ML-r2SCAN+rVV10 gives InSbS in P4/nmm, no. 129 an energy of formation of -0.38 eV/atom.
ML-r2SCAN+rVV10 predicts that MgGa(HPO4)(PO4)·2H2O in P21 has a predicted band gap of 5.56 eV.